# Surrogate-model predictions (not calculations)

At the ML-r2SCAN level, the (001) surface of In4Zn3Ti3B2N12 in P-1 shows an adsorption energy of H by r2SCAN of -0.6 eV. According to ML-RPBE, the (121) surface of PdSiSe3 in P4/m has an adsorption energy of O by RPBE of 1.6 eV. At the ML-r2SCAN level, the (110) surface of Cu3Fe in Pm-3m shows an adsorption energy of N by r2SCAN of -0.2 eV. According to ML-RPBE, the (101) surface of SnZnMg in Pnma has an adsorption energy of OH by RPBE of -1.1 eV. At the ML-RPBE level, the (211) surface of LaPt2GaAl in I-4m2 shows an adsorption energy of N by RPBE of -0.5 eV. At the ML-r2SCAN level, the (301) surface of Co8Fe in I4/mmm shows an adsorption energy of O by r2SCAN of -0.6 eV. At the ML model of the study of adsorption in HSE06+D4 (starting from r2SCAN's structures) level, the (110) surface of Zn2IrNi in P4/mmm shows an adsorption energy of NH3 by HSE06+D4 of -1.1 eV. At the ML-RPBE level, the (011) surface of InHg2CuSe4 in Cm shows an adsorption energy of C by RPBE of 4.5 eV. At the ML-RPBE level, the (20-21) surface of Cr3MgAs2N6 in P6_3mc shows an adsorption energy of Cl by RPBE of -1.2 eV. At the ML-BEEF-vdW, on RPBE's structures level, the (211) surface of Rh2NbSc in P4/mmm shows an adsorption energy of O by BEEF-vdW of -2.5 eV. According to ML-RPBE, the (10-10) surface of Ta3SrAs4 in P3m1 has an adsorption energy of H by RPBE of -0.7 eV. At the ML-r2SCAN level, the (01-15) surface of Nb2V3Mo2 in R-3m shows an adsorption energy of H by r2SCAN of -1.1 eV. According to ML-RPBE, the (011) surface of Ta2Ir2SnGe in Pm has an adsorption energy of N by RPBE of -1.1 eV. At the ML-RPBE level, the (101) surface of Ni4NaAs3 in P4/mmm shows an adsorption energy of N by RPBE of 1.0 eV. At the ML-RPBE level, the (100) surface of MgGeC2N4 in P2_1/c shows an adsorption energy of CO by RPBE of 0.0 eV. At the ML-RPBE level, the (0001) surface of CuIrSr2 in P6_3/mmc shows an adsorption energy of N by RPBE of 0.5 eV. At the ML-RPBE level, the (112) surface of Ag2RhBaGe in I4mm shows an adsorption energy of N by RPBE of 0.6 eV. At the ML model of the study of adsorption in HSE06+D4 (starting from r2SCAN's structures) level, the (100) surface of Nb2Be2Ga in Cmmm shows an adsorption energy of H by HSE06+D4 of -1.2 eV. According to an ML model of the study of adsorption in HSE06 (starting from r2SCAN's structures), the (221) surface of Cr3Rh5 in Cmmm has an adsorption energy of O by HSE06 of -1.0 eV. According to ML-RPBE, the (110) surface of ZnSiP2 in I-42d has an adsorption energy of H by RPBE of 0.0 eV. According to ML-r2SCAN, the (110) surface of Ir2BiO6 in P4_2/mnm has an adsorption energy of OH by r2SCAN of 0.1 eV. At the ML model of the study of adsorption in HSE06+D4 (starting from r2SCAN's structures) level, the (041) surface of La2Pd4Pt3 in Cmce shows an adsorption energy of H by HSE06+D4 of -1.0 eV. At the ML-RPBE level, the (301) surface of Pt6Ni9Fe16Al3 in P4/mbm shows an adsorption energy of S by RPBE of -1.9 eV. According to ML-BEEF-vdW, on RPBE's structures, the (100) surface of Al2Fe5Si in I4/mmm has an adsorption energy of CO by BEEF-vdW of -1.9 eV. At the ML-RPBE level, the (20-1) surface of MgPb4S5 in C2/m shows an adsorption energy of H by RPBE of 1.1 eV. According to ML-RPBE, the (210) surface of BiIr3C2 in Fm-3m has an adsorption energy of O by RPBE of 0.5 eV. According to ML-RPBE, the (110) surface of GaBa2AgS4 in Pmn2_1 has an adsorption energy of H by RPBE of 1.2 eV. At the ML model of the study of adsorption in HSE06 (starting from r2SCAN's structures) level, the (0001) surface of Mo2Ta5Pd2C6 in P6_3/mmc shows an adsorption energy of H by HSE06 of -0.3 eV. At the ML-r2SCAN level, the (12-32) surface of Fe3Zn2GeC2 in R-3m shows an adsorption energy of N by r2SCAN of -0.1 eV. At the ML-r2SCAN level, the (21-30) surface of ZnCr4C2As in P-6m2 shows an adsorption energy of H by r2SCAN of -0.4 eV. According to an ML model of the study of adsorption in HSE06+D4 (starting from r2SCAN's structures), the (021) surface of Al3Sr2Ge4 in Cmce has an adsorption energy of Cl by HSE06+D4 of -2.1 eV. According to an ML model of the study of adsorption in HSE06+D4 (starting from r2SCAN+rVV10's structures), the (21-31) surface of GaSi3N5 in P-6 has an adsorption energy of O by HSE06+D4 of 0.8 eV.